Surrogate-model predictions for materials that may not exist (not first-principles results).

amorphous ZrO₂ with a TaV overlayer by ML-r2SCAN (remark: a learned potential made the glass; this method failed a lab check) => effective workfunction Φ_eff 3.9 eV
Sc₂S₃O₉ (space group P6₃/m, no. 176) by ML-HSE06 => estimated energy gap 5.2 eV
Gd₄O₄S₃ (space group Amm2, no. 38) by ML-r2SCAN => bulk elastic modulus 102 GPa
InSbSe₃ (space group P2₁/m, no. 11) by ML-r2SCAN+rVV10 => average electron effective mass 0.3 m₀
InNiMgLi (space group F4̄3m, no. 216) by ML-HSE06 => estimated energy gap 0.0 eV
Mg₂SrSe₃ (space group P3̄m1, no. 164), Mg-on-Sr antisite defect (MgSr) by ML-r2SCAN with HSE06 band edges (remark: further charges may be stable) => trap level E_t − E_v (+1/0) 0.1 eV
Sn₂BaRb₂S₄ (space group C2/m, no. 12) by ML-HSE06 => estimated energy gap 1.6 eV
Pd₃Mg₂La₃ (space group Cmcm, no. 63), (023) face by an ML model of the study of adsorption in HSE06+D4 (starting from r2SCAN's structures) => E_ads(C) from HSE06+D4 2.1 eV